Surrogate-model predictions

When the VB (001)/PrMg2 (111) interface is calculated with ML-estimated r2SCAN+rVV10, the interface separation energy is 3.09 J m-2. When the B6As (10-11)/OsAl2 (101) interface is calculated with ML-estimated r2SCAN+rVV10, the interface separation energy is 3.48 J m-2. When F-43m TiPtGe(100) on Ibam SiSe2(010) is calculated with ML-estimated r2SCAN+rVV10, the interface separation energy is 1.21 J m-2. When the LaZn (100)/PbTi3O7 (100) interface is calculated with ML-estimated r2SCAN+rVV10 (remark: this method failed a lab check: work of separation), the interface separation energy is 2.37 J m-2. When the FeNi3 (110)/hexagonal Co (10-11) interface is calculated with ML-estimated r2SCAN+rVV10, the interface separation energy is 4.54 J m-2. When the Ni (001)/layered boron nitride-type BN (0001) interface is calculated with ML-estimated r2SCAN+rVV10 (remark: this method failed its lab check), the work of interfacial separation per unit area is 0.54 J m-2. When the Ni3N (0001)/TiGe2 (010) interface is calculated with ML-estimated r2SCAN+rVV10, the interface separation energy is 3.49 J m-2. We ran ML-estimated r2SCAN+rVV10 on I4/mmm Pa(101) on R-3c Al6Ge5(10-11) (remark: this method failed a lab check: work of separation) and found that its interface separation energy is 2.88 J m-2. When the Pt2Si (112)/NiSi (001) interface is calculated with ML-estimated r2SCAN+rVV10, the interface separation energy is 2.86 J m-2. When the BaAg2 (112)/Zn2SnO4 (001) [spinel (100)] interface is calculated with ML-estimated r2SCAN+rVV10 (remark: this method failed a lab check: work of separation), the interface separation energy is 1.77 J m-2. We ran ML-estimated r2SCAN+rVV10 on Fm-3m CeO2(111) on R-3c Ga2O3(0001) and found that its interface separation energy is 0.87 J m-2. When Fm-3m PbS(100) on F-43m AlSb(110) is calculated with ML-estimated r2SCAN+rVV10, the interface separation energy is 0.78 J m-2. When Fm-3m Au(111) on P63/mcm Hf5Si3(0001) is calculated with ML-estimated r2SCAN+rVV10, the interface separation energy is 3.93 J m-2. When the Co2Si (101)/YGe (001) interface is calculated with ML-estimated r2SCAN+rVV10, the interface separation energy is 3.01 J m-2. When the MgI2 (0001)/Bi2Se3 (0001) interface is calculated with ML-estimated r2SCAN+rVV10, the interface separation energy is 0.23 J m-2. When P6/mmm YCo5(0001) on I4/mmm Pa(110) is calculated with ML-estimated r2SCAN+rVV10, the interface separation energy is 5.01 J m-2. We ran ML-estimated r2SCAN+rVV10 on the MgAl2C2 (0001)/YSF (0001) interface and found that its interface separation energy is 0.95 J m-2. We ran ML-estimated r2SCAN+rVV10 on the LuPd (100)/SmRh (111) interface and found that its interface separation energy is 3.38 J m-2. When the YCo5 (0001)/SeO2 (100) interface is calculated with ML-estimated r2SCAN+rVV10 (remark: this method failed a lab check: work of separation), the interface separation energy is 1.98 J m-2. We ran ML-estimated r2SCAN+rVV10 on the TaSb2 (001)/In6S7 (100) interface (remark: this method failed a lab check: work of separation) and found that its interface separation energy is 1.85 J m-2. When Pm-3m TlCl(110) on R-3m NaRhO2(0001) is calculated with ML-estimated r2SCAN+rVV10, the interface separation energy is 0.94 J m-2. When Cmcm Hf3AlN(001) on Im-3m V(110) is calculated with ML-estimated r2SCAN+rVV10, the interface separation energy is 4.01 J m-2. When I-43d Y2C3(100) on P-4m2 AlInP2(001) [zincblende (100)] is calculated with ML-estimated r2SCAN+rVV10 (remark: this method failed a lab check: work of separation), the interface separation energy is 2.18 J m-2. When Pnnm CuSe2(001) on I-42m Ag2BaGeS4(110) is calculated with ML-estimated r2SCAN+rVV10 (remark: this method failed a lab check: work of separation), the interface separation energy is 0.64 J m-2.